Q: What does ML-r2SCAN+rVV10 give for P4132 Ta3Al2C(100) on I4/mmm Pt2Si(112) (remark: this method failed a lab check)?
A: The work of separation W_sep is 3.71 J/m².

Q: What does ML-DFT-r2SCAN give for Mo₃Ca/Al₂O₃, interfacial oxygen 4.5 nm⁻² (remark: a learned potential made the glass; this method failed a lab check)?
A: The effective workfunction Φ_eff is 3.34 eV.

Q: What does ML-r2SCAN on a learned potential's paths give for Irᵢ diffusion in GaIrCaSr in R3m (path: the easiest)?
A: The migration energy barrier is 0.82 eV.

Task: estimate the ML-r2SCAN+rVV10 result for Sn(100) (I4₁/amd) deposited on NaCl(100) (Fm3̄m) (remark: this method failed a lab check).
Answer: work of separation W_sep 0.27 J/m²

Q: What does ML-r2SCAN with HSE06's shift give for amorphous GaInSe (atomic ratio Ga:In:Se = 40:25:35) (remark: a learned potential made the glass; this method failed a lab check)?
A: The estimated optical gap E_opt from Tauc extrapolation is 0.64 eV.

Task: estimate the ML-r2SCAN+rVV10 result for monolayer PdSe2 on Sb(0001).
Answer: W_ad (unrelaxed) 0.32 J/m²

Task: estimate the ML-DFT-r2SCAN result for ZnCoSr(001) surface in Pnma.
Answer: electron work function 2.35 eV

Q: What does ML-DFT-HSE06 give for CuScSrSe₃ in C2/m?
A: The estimated E_g is 1.13 eV.

Task: estimate the ML-r2SCAN+U result for ScAl6In6Fe2N3O18 in P63mc.
Answer: shear modulus G 87 GPa

Q: What does ML-DFT-HSE06 give for amorphous AsSbTeSe (atomic ratio As:Sb:Te:Se = 20:33:20:27) (remark: a learned potential made the glass)?
A: The estimated E_gap (excl. tail states) is 1.50 eV.

Task: estimate the ML-r2SCAN+rVV10 result for RbNdS₂(0001) (R3̄m) deposited on InSe(0001) (P6₃/mmc) (remark: this method failed a lab check).
Answer: work of separation W_sep 0.19 J/m²

Task: estimate the ML-r2SCAN+rVV10 result for the (112) surface of NbMo5 in Cmmm.
Answer: electron work function 4.29 eV